Machine-learning estimates for possibly hypothetical materials (not simulated directly)

amorphous Fe67Zr18Co15 alloy
functional: ML-r²SCAN
remark: a learned potential made the glass
average atomic coordination: 12.6

amorphous Fe64B32Nb4 alloy
functional: ML-r²SCAN
remark: a learned potential made the glass
average atomic coordination: 11.9